| Formula | Space group | System | Theory | Remark | Result |
|---|---|---|---|---|---|
| Br₃HTl₂ | C2/c | - | ML-r2SCAN+rVV10 | - | effective mass (holes) 1.0 m_0 |
| TcI2 | P63/mmc | - | ML-HSEsol | - | estimated band-gap energy 1.3 eV |
| C₃Na₂O₁₁Rb₂W | P-3m1 | - | ML-r²SCAN | - | effective mass (holes) 7 m_0 |
| AgAsTeO6 | P-31c | Sr on Ag's site | ML-r2SCAN with HSE06 band edges | further charges may be stable | (0/+) donor level above the valence band 2.1 eV |
| non-crystalline yttrium-silicon-oxygen (34 at.% Y, 59 at.% Si and 7 at.% O, mass density 2.502 g cm⁻³) | - | - | ML-r²SCAN | a learned potential made the glass | total dielectric constant (electronic + ionic) 18 |
| Al₀.₀₆₂₅Ga₀.₉₃₇₅As₀.₄₃₇₅Sb₀.₅₆₂₅/In₀.₅Al₀.₄₃₇₅Ga₀.₀₆₂₅As heterojunction, coherently strained to (001)-oriented GaSb | - | - | ML-HSE06 + SOC | this method failed a lab check | conduction band offset (In₀.₅Al₀.₄₃₇₅Ga₀.₀₆₂₅As relative to Al₀.₀₆₂₅Ga₀.₉₃₇₅As₀.₄₃₇₅Sb₀.₅₆₂₅) 0.0 eV |
| YNiGdO4 | Pnma | - | ML-HSE | - | estimated band-gap energy 4.1 eV |
| CaO₆PbWZn | Pc | - | ML-r²SCAN | - | shear elastic modulus 50 GPa |